formula	space group	case	functional	E_vac − E_CBM [eV]
Ba₃NiMnO₆(022̄1) surface	R3̄c	from the bulk band edges	ML-r2SCAN+U	1.61
Cd₄Al₆O₁₂Te(010) surface	Cm	from the bulk band edges	ML-HSE	4.00
GeB₄OsRh(110) surface	P2₁3	from the bulk band edges	ML-r²SCAN	4.16
Cs₃PbF₇(110) surface	P4/mbm	from the bulk band edges	ML-HSE	3.07
ordered Cs₀.₅K₀.₅BrF(100) surface	I4mm	from the bulk band edges	ML-HSE	3.02
ordered Zn₀.₇₅Cd₀.₂₅S(101) surface	I4̄2m	from the bulk band edges	ML-HSE	3.86
SiOF(100) surface	C2/m	from the bulk band edges	ML-HSE	2.19
Ba2Hg2OSe2F2	I4/mmm	(001) surface, from the bulk band edges	ML-r²SCAN	4.60
TlGdTe₂(0001) surface	R3̄m	from the bulk band edges	ML-r2SCAN+rVV10	2.56
HfMn3Al2WO12	Cmce	(111) surface, from the bulk band edges	ML-HSE	4.59
Ba₃Al₂P₄(100) surface	Pnnm	from the bulk band edges	ML-HSE	1.89
Sr₂Pt₃O₈(202̄5) surface	R3̄m	from the bulk band edges	ML-HSE	2.80
RbBi₂VO₆(133̄) surface	Cc	from the bulk band edges	ML-HSE	2.48
GaRh₃S₆(101) surface	P1̄	from the bulk band edges	ML-r²SCAN	4.99
CdZn7Se8	F-43m	(100) surface, from the bulk band edges	ML-HSE	3.78
HgCd₂Te₃(110) surface	Cmc2₁	from the bulk band edges	ML-HSE	4.50